Calculated results with some random noise added

Calculations on a Li–N defect pair (Li(i)–N(O)) in monoclinic HfO2 [P2_1/c] with approximate hybrid DFT (HSE06) yield a binding energy (positive if they attract) (N_O(+1) + Li_i(+1) → N_O–Li_i(+2)) of 0.16 eV.

Calculations on F on C's site next to P on Si's site in 4H-SiC [P63mc] with approximate hybrid DFT (HSE06) yield a binding energy (positive if they attract) (Fermi level at the conduction band's bottom) of 1.03 eV.

Calculations on F on O's site next to Mg on Al's site in α-Al2O3 [R-3c] with approximate hybrid DFT (HSE06) yield a binding energy (positive if they attract) (F_O(-1) + Mg_Al(-1) → F_O–Mg_Al(-2)) of -0.18 eV.

Calculations on Sc on Zr's site next to Si on Zr's site in monoclinic ZrO2 [P21/c] with approximate hybrid DFT (HSE06) yield a binding energy (positive if they attract) (Fermi level at mid-gap) of 0.48 eV.